A fitted model's guesses for known or invented materials:

When an ordered Hf₀.₇₅Ti₀.₂₅S₂(10-2) slab (space group P-1) (from the bulk band edges) is calculated with ML-HSE06 hybrid DFT, the ionization energy is 6.6 eV.
We ran ML-r2SCAN meta-GGA on a Ca₃B₂As₄(110) slab (space group C2/c) (from the bulk band edges) and found that its ionization energy is 3.7 eV.
When a BaAs₂O₆(10-2) slab (space group P2₁/c) (from the bulk band edges) is calculated with ML-HSE06 hybrid DFT, the ionization energy is 8.1 eV.
We ran ML-r2SCAN meta-GGA on a Mg₂ScPN₄(010) slab (space group P-1) (from the bulk band edges) and found that its ionization energy is 4.1 eV.
When a LaBi₃O₆(010) slab (space group Cm) (from the bulk band edges) is calculated with ML-r2SCAN meta-GGA, the ionization energy is 5.0 eV.
When a La₃InTe₆(010) slab (space group Cmc2₁) (from the bulk band edges) is calculated with ML-r2SCAN+rVV10, the ionization energy is 5.6 eV.
When a Tc₂H₂₄Pt₃C₂₀N₆Cl₂₀(001) slab (space group P-1) (from the bulk band edges) is calculated with ML-HSE06 hybrid DFT, the ionization energy is 6.7 eV.
When a BiFe₃O₆(110) slab (space group Pbcm) (from the bulk band edges) is calculated with ML-r2SCAN meta-GGA, the ionization energy is 6.0 eV.
When a Li₂SrGeO₄(112) slab (space group I-42m) (from the bulk band edges) is calculated with ML-r2SCAN meta-GGA, the ionization energy is 6.8 eV.
We ran ML-HSE06 hybrid DFT on the (0001) surface of Na2Pb3I8 (space group R-3m) (from the bulk band edges) and found that its ionization energy is 6.6 eV.
When a Sc₂SeS₂(11-1) slab (space group C2/m) (from the bulk band edges) is calculated with ML-HSE06 hybrid DFT, the ionization energy is 6.2 eV.
We ran ML-HSE06 hybrid DFT on a SrFeF₄(112) slab (space group I4/mcm) (from the bulk band edges) and found that its ionization energy is 5.9 eV.